Surrogate-model predictions

{"formula": "zirconia", "sg": "P4_2/nmc", "case": "C–vacancy pair moving on the O sublattice, tetragonal, doubly negative", "xc": "ML-predicted r²SCAN", "migration barrier [eV]": 2.63}
{"formula": "wurtzite aluminum nitride", "sg": "P6_3mc", "case": "Fe_Al-Te_N", "xc": "surrogate HSE", "binding energy of the complex (energy released on pairing) for p-type limit, EF = Ev [eV]": 0.55}